crystal	symmetry	functional	result
K2TlInBr4	P2/m	ML-r2SCAN+rVV10	effective mass of a hole (m*_h) 2.57 m_e
Al2Ag2BH3O7	Pna2_1	ML-r²SCAN	effective mass of a hole (m*_h) 7.9 m_e
Ba3VPt2O9	Cm	ML-r2SCAN+U	effective mass of a hole (m*_h) 6.4 m_e
Li2MgCd2Cu2F14	P-31c	ML-r²SCAN	effective mass of a hole (m*_h) 13.1 m_e
SrCa5Sb4	C2/m	ML-r2SCAN+rVV10	effective mass of a hole (m*_h) 0.37 m_e
C16H17ClO	P-1	ML-r2SCAN+rVV10	effective mass of a hole (m*_h) 9.5 m_e
Hg3BeTe4	I-42m	ML-HSE06 with spin-orbit coupling where it matters, averaged at 300 K, over all directions	⟨m_h*⟩ (HSE06) 0.41 m_e
Ba2YMoO6	I4/mmm	ML-r2SCAN+U	effective mass of a hole (m*_h) 4.4 m_e
Y2Sc2BiSbO10	Imma	ML-r²SCAN	effective mass of a hole (m*_h) 1.63 m_e
CoFeWO6	P-31c	ML-r2SCAN+U	effective mass of a hole (m*_h) 2.71 m_e
LiLaTe2	R-3m	ML-r²SCAN	effective mass of a hole (m*_h) 0.80 m_e
C19H16N4O	C2	ML-r2SCAN+rVV10	effective mass of a hole (m*_h) 9.0 m_e
Mg2BiGaO6	P2_1/c	ML-r²SCAN	effective mass of a hole (m*_h) 3.7 m_e
SrLa3Cr3TiO12	P2/c	ML-r2SCAN+U	effective mass of a hole (m*_h) 7.1 m_e
NaZn4AuSc2O8	R-3m	ML-r²SCAN	effective mass of a hole (m*_h) 1.55 m_e
CsTlNi2AgF7	I4/mmm	ML-r2SCAN+U	effective mass of a hole (m*_h) 4.5 m_e
ZnCd4Te5	P3m1	ML-r2SCAN+rVV10	effective mass of a hole (m*_h) 0.77 m_e
potassium hexafluoroarsenate(V)	P4_2/mcm	ML-r²SCAN	effective mass of a hole (m*_h) 9.6 m_e
Cr2Co2Sb2I13Br3	P2_1	ML-r2SCAN+U+rVV10	effective mass of a hole (m*_h) 3.18 m_e
Y3O3N	P4/m	ML-r²SCAN	effective mass of a hole (m*_h) 1.85 m_e
BaPbBr4	P2/m	ML-r2SCAN+rVV10	effective mass of a hole (m*_h) 1.69 m_e
InPO4·H2O	C2/c	ML-r2SCAN+U	effective mass of a hole (m*_h) 3.8 m_e
CrSi(GeO3)2	P-1	ML-r2SCAN+U	effective mass of a hole (m*_h) 15.3 m_e
Ba5Nb3Cu15Pd2O25	R-3	ML-r²SCAN	effective mass of a hole (m*_h) 7.4 m_e